# Neural-network predictions for real and hypothetical materials

According to ML-r²SCAN, a neutral Cl vacancy in CaCuCl4 (C2) (Cl-rich) has a formation energy E_f of 1.67 eV.